Rough figures, taken from calculations and perturbed at random

We ran approximate HSE06 on an empty C lattice site with substitutional O on the C site as its nearest neighbour in 4H-SiC and found that its energy released by the reaction O_C(0) + v_C(0) → O_C–v_C(0) is 2.83 eV.
We ran approximate HSE06 on magnesium substituting for silicon next to magnesium at a silicon site in α-quartz SiO2 (remark: Mg_Si–Mg_Si can rearrange into a lower defect; the host may rearrange around Mg_Si(0)) and found that its binding energy (attraction positive) for Mg_Si(0) + Mg_Si(0) → Mg_Si–Mg_Si(0) is 3.69 eV.
When N replacing an O atom beside Mg in place of one Hf atom in Hf0.5Zr0.5O2 in hafnia's polar orthorhombic form, with Hf and Zr in alternate (001) planes is calculated with approximate HSE06, the binding energy (positive if they attract) (Mg_Hf(-2) + N_O(+1) → Mg_Hf–N_O(-1)) is 0.41 eV.
We ran approximate HSE06 on the In_Ge substitutional defect paired with In on the Ge sublattice at nearest-neighbour distance in diamond-cubic Ge [Fd-3m] and found that its binding energy associated with In_Ge(-1) + In_Ge(-1) + 2 h⁺ → In_Ge–In_Ge(0) is 0.59 eV.
We ran approximate r2SCAN on Fe_int in charge state +3 in bixbyite Sc2O3 (unpaired electrons: 5) and found that its long-range migration barrier (in all three dimensions) is 1.24 eV.
We ran approximate r2SCAN on Ge_i in charge state +4 in TiO2 [P42/mnm] (rutile) (remark: The test that the top is a first-order saddle didn't settle) and found that its migration barrier (along [0 0 1]) is 0.49 eV.
When the +1 state of Ta(i) in SiGe [F-43m] (ordered zinc-blende, unpaired electrons: 2) is calculated with approximate HSE06, the migration energy (in all three dimensions) is 2.19 eV.
When an O_i interstitial beside Ti substituting for Hf in ferroelectric orthorhombic HfO2 is calculated with approximate HSE06, the ε(-2/-3) referenced to the valence band edge is 3.99 eV.
When C occupying one Al site as a nearest neighbour of the Zn-on-Al substitution in α-Al2O3 is calculated with approximate HSE06, the binding energy (positive if they attract) (C_Al(0) + Zn_Al(-1) → C_Al–Zn_Al(-1)) is 0.75 eV.
We ran approximate HSE06 on a single Zn atom replacing Ga paired with the P monovacancy at nearest-neighbour distance in zinc-blende GaP [F-43m] (remark: v_P can rearrange into a lower defect) and found that its fixed-charge binding energy for Zn_Ga(-1) + v_P(+3) → Zn_Ga–v_P(+2) is 1.22 eV.
When substitutional As on the N sublattice paired with Sc replacing a Ga atom in wurtzite GaN [P63mc] is calculated with approximate HSE06, the pair binding energy (As_N(+1) + Sc_Ga(0) + h⁺ → As_N–Sc_Ga(+2)) is -0.13 eV.
When the Hf_Si substitutional defect paired with the P_Si substitutional defect at nearest-neighbour distance in β-Si3N4 is calculated with approximate HSE06 (remark: some electrons of Hf_Si–P_Si(-5) may be the host's own; Hf_Si–P_Si(-5) may not be converged), the -3/-5 charge-state transition energy above the VBM is 4.86 eV.
When the Sc_Zr-Si_Zr complex in monoclinic ZrO2 is calculated with approximate HSE06 (remark: some electrons of Sc_Zr–Si_Zr(-2) may be the host's own; some electrons of Sc_Zr–Si_Zr(-3) may be the host's own), the ε(-2/-3) above the valence band maximum is 5.04 eV.
We ran approximate r2SCAN on Fe interstitial carrying total charge 0 in bulk 2H-WS2 (unpaired electrons: 2) and found that its migration enthalpy (within the (0 0 1) plane) is 0.75 eV.
When boron replacing a silicon atom paired with interstitial copper in diamond cubic Si [Fd-3m] is calculated with approximate HSE06, the binding energy when E_F lies at mid-gap is 0.18 eV.
We ran approximate r2SCAN on Ti_int in the +4 charge state in rutile GeO2 (remark: In r2SCAN a form with the displaced host atom further from the guest, or the host further rearranged, lies up to 0.3 eV below the lowest compact form) and found that its migration enthalpy (along [0 0 1]) is 0.96 eV.
When N on P's site next to Si on In's site in zinc-blende InP [F-43m] is calculated with approximate HSE06, the binding energy (positive if they attract) (Fermi level at the conduction band's bottom) is 0.15 eV.
We ran approximate HSE06 on a nearest-neighbor pair of a Zn atom occupying a Ga site and C at an O site in β-Ga2O3 (remark: the host may rearrange around C_O–Zn_Ga(+5); C_O–Zn_Ga(+5) may not be converged) and found that its stabilization energy of the pair in C_O(+4) + Zn_Ga(+1) → C_O–Zn_Ga(+5) is 4.08 eV.
We ran approximate HSE06 on an O_i interstitial beside germanium replacing an yttrium atom in cubic Y2O3 [Ia-3] and found that its +2/+1 charge-state transition energy above the VBM is 0.74 eV.
When a complex of substitutional Y on the Ca sublattice and an extra, interstitial H atom in CaF2 [Fm-3m] is calculated with approximate HSE06 (remark: Y_Ca–H_i(+2) is lower with its parts further apart), the transition level above valence band (+2/0) is 5.37 eV.
When diffusing Ga interstitials in charge state +1 in MgO (rock-salt) is calculated with approximate HSE06, the diffusion barrier (in all three dimensions) is 1.39 eV.
When S on N's site next to Ti on Al's site in wurtzite AlN [P63mc] is calculated with approximate HSE06 (remark: at or just beyond a band edge in HSE06), the position of the 0/-1 level above the VBM is 5.48 eV.
When the nearest-neighbour configuration of Ag substituting for Cd and the Te vacancy in sphalerite-type CdTe is calculated with approximate HSE06, the binding energy for Ag_Cd(-1) + v_Te(0) → Ag_Cd–v_Te(-1) is 0.13 eV.
We ran approximate r2SCAN on the In_Al-V_Al pair in the -3 charge state in AlAs [F-43m] (zinc-blende) and found that its long-range migration barrier (in all three dimensions) is 2.26 eV.